Estimates, from a fitted model

Columns: ML-estimated static relative permittivity; ML-estimated linear thermal expansivity [10⁻⁶/K]; ML-estimated bulk modulus K [GPa]; ML-estimated melting point T_m [kelvins]; ML-estimated volume per atom [Å³]
Sr$_{3}$CeNb$_{3}$O$_{12}$, 35.5, 10, 114, 1900, 13.81
Ca$_{0.44}$Sr$_{0.56}$MnO$_{3}$, 37.4, 13, 168, 1900, 10.92
Ge$_{4}$BHN$_{4}$, 10.2, 12, 55, 980, 14.10
Sr2Yb0.3Gd0.7NbCe0.018O6.036, 31.3, 7.7, 137, 2400, 14.26
Mn$_{0.37}$Zn$_{0.63}$Te, 11.6, 8, 41.3, 1300, 28.6
Mg$_{0.97}$Hg$_{0.03}$Zn$_{2}$F$_{6}$ [P4$_{2}$/mnm, #136], 6.8, 11, 99, 1200, 11.28
Mn(AsO$_{2}$)$_{2}$, 8.3, 11, 43.5, 950, 14.86
Lu$_{3}$FeO$_{6}$, 14.2, 8, 165, 2200, 12.75
CeB5ClO11, 6.1, 10, 56, 1000, 12.79
SrNdGaO$_{4}$, 19.5, 11, 139, 1900, 13.25
NaAlB$_{2}$O$_{5}$, 5.5, 13, 61, 1200, 11.18
BaTe$_{2}$Pb$_{2}$F$_{18}$, 8.1, 22, 29.4, 610, 15.52
Ca0.62Sr0.38MnO3, 36.7, 14, 172, 1900, 10.72
K3ScF6, 6.5, 26, 35.7, 1300, 17.24
DyTiNbO$_{6}$, 27.0, 7.6, 155, 2000, 12.03
BaZrMg$_{3}$Si$_{3}$O$_{12}$, 10.2, 7.9, 117, 1800, 12.03